Values estimated by a neural network for possibly hypothetical materials (not calculations):

ML-HSE06 predicts that Ba2In2O2S3 (C2/m, No. 12) has an electronic permittivity of 4.83. ML-HSE06 gives bismuth tetratitanate (C2/c, No. 15) an electronic permittivity of 5.55. ML-r2SCAN predicts that ZnGa2N2 (R-3m, No. 166) has an electronic permittivity by r2SCAN of 8.5. ML-r2SCAN gives Ag2Eu2Mg11Sb2F34 (P-1) an electronic permittivity by r2SCAN of 2.60. ML-r2SCAN predicts that Te2SeO4F6 (P212121) has an electronic permittivity of 2.85. ML-r2SCANh gives Mg7ZnGa16Si8As32 (I-42m, No. 121) an electronic permittivity of 9.7. ML-HSEsol gives NaAgNb4P2S20 (P1, No. 1) an electronic permittivity of 5.38. ML-HSE06 predicts that NaZr2N3 (Cmc21, No. 36) has an electronic permittivity of 5.68. ML-r2SCAN gives Hg4AsSe4BrCl2 (P63mc, No. 186) an electronic permittivity of 6.64. ML-HSE06 gives Sr3Se2O8 (P1, No. 1) an electronic permittivity of 2.85. ML-HSE06 predicts that KWSe2(AsSe4) (Fddd, No. 70) has an electronic permittivity of 6.37. ML-r2SCAN predicts that Be2Si2C3 (I-4m2, No. 119) has an electronic permittivity by r2SCAN of 7.01. ML-HSE06 gives Lu3RuO6 (R-3, No. 148) an electronic permittivity of 4.39. ML-HSE06 predicts that AcTaO4 (P21/c) has an electronic permittivity of 4.22. ML-HSE06 gives LuCuTe2 (P3m1) an electronic permittivity of 9.5. ML-r2SCAN gives K9LuVBi21Te9O31 (C2/m) an electronic permittivity by r2SCAN of 7.05.